What's the ML-estimated volume modulus of silane? It's 3.9 gigapascals.
What's the ML-estimated volume modulus of P2Se2.7S0.3? It's 16 gigapascals.